About these data: all values are estimated by a machine-learned model of the named method and are neither calculated nor measured. Some random noise has been added.

The estimated HSE06 data give the total binding energy for the vacancy-dopant cluster Te3BiV in Si (remark: all defects neutral) as about 10.3 eV.
Here the pairing energy for neutral pair from neutral constituents (isolated defects minus complex) for the complex formed by the tungsten interstitial and an arsenic-on-silicon substitution (W_i–As_Si) in zinc-blende SiGe (alloy with ordered site occupancy) is given by estimated HSE06 as about 0.0 eV.
For the Zr–W complex (Zr$_{\mathrm{i}}$–W$_{\mathrm{Si}}$) in diamond cubic Si, we find the estimated HSE06 binding energy E$_b$ for neutral defects (isolated defects minus complex) to be about 2.2 eV.
Method: estimated HSE06; property: binding energy (isolated defects minus complex) for neutral defects; structure: Pt on Si's site next to interstitial Ag in diamond cubic Si (Fd-3m); value: 1.35 eV.
Note on one vanadium atom in an interstitial position held at a cluster of two Al substituted next to a vacancy in diamond-cubic Ge (Fd3̄m) (remark: all defects neutral): incremental interstitial binding energy with estimated HSE06 is 2.2 eV.
Based on estimated HSE06, the interstitial-to-cluster binding energy for a vacancy decorated with two Mg on adjacent substitutional sites in diamond-cubic germanium after capturing the Mn interstitial (remark: all defects neutral) is estimated at about 2.36 eV.
At the estimated HSE06 level, the binding energy (positive if they attract) (between neutral defects) for Sb on Ge's site next to Y on Ge's site in diamond-cubic Ge (Fd-3m) is 1.7 eV.
Result for a vacancy of Si next to interstitial S in zinc-blende SiGe (F-43m, an ordered alloy), estimated HSE06 level, complex binding energy (neutral pair from neutral constituents, energy cost of separating the pair): about 3.1 eV.
The estimated HSE06 value of the association energy for neutral pair from neutral constituents (positive means attraction) for the Al_Si–Fe_Si pair in zinc-blende SiGe (ordered alloy) is about 0.4 eV.
In estimated HSE06, the Eb (neutral defects, positive = bound) associated with Ag on Si's site next to interstitial Na in diamond cubic Si (Fd-3m) is 1.3 eV.
Within estimated HSE06, the total complex binding energy (summed formation energies of the neutral constituents minus that of the neutral cluster) for the dopant-decorated vacancy Al3GaV in diamond-cubic germanium comes to 2.1 eV.
